Estimated by a model fitted to DFT

{"formula": "monoclinic HfO2", "sg": "P21/c", "case": "N on O's site next to interstitial Mn", "xc": "ML-hybrid DFT (HSE06)", "remark": "shallow levels aren't counted", "charge-state transition level (6+/7+) referenced to the VBM [eV]": 0.39}
{"formula": "beta-carborundum", "case": "substitutional Sb on the Si site adjacent to a missing C atom", "xc": "ML-hybrid DFT (HSE06)", "binding energy of the complex (Fermi energy at mid-gap, positive means attraction) [eV]": 0.44}
{"formula": "gallium mononitride (GaN)", "case": "substitutional C on the Ga site adjacent to substitutional Cu on the Ga site", "xc": "ML-predicted hybrid DFT (HSE06)", "binding energy of the complex (C_{Ga}[+] + Cu_{Ga}[-] ⇌ (C_{Ga}-Cu_{Ga})[0], positive means attraction) [eV]": 1.11}
{"formula": "α-aluminium oxide", "sg": "R-3c", "case": "substitutional Be on the Al site adjacent to substitutional Ti on the Al site", "xc": "ML-hybrid DFT (HSE06)", "binding energy of the complex (Be_{Al}[-] + Ti_{Al}[0] ⇌ (Be_{Al}-Ti_{Al})[-], positive means attraction) [eV]": 0.21}
{"formula": "ZrO2", "sg": "P21/c", "case": "Co migration by the interstitial mechanism, monoclinic, charge +3", "xc": "surrogate DFT (r2SCAN)", "migration barrier [eV]": 3.51}
{"formula": "elemental silicon (Si)", "case": "interstitial Co adjacent to interstitial Fe", "xc": "ML-estimated hybrid DFT (HSE06)", "remark": "shallow levels aren't counted", "charge-state transition level (+/2+) referenced to the VBM [eV]": 0.27}
{"formula": "alpha-quartz silicon(IV) oxide", "case": "substitutional Ag on the Si site adjacent to interstitial N", "xc": "ML-hybrid DFT (HSE06)", "binding energy of the complex (Ag_{Si}[-] + N_{i}[0] ⇌ (Ag_{Si}-N_{i})[-], positive means attraction) [eV]": 3.65}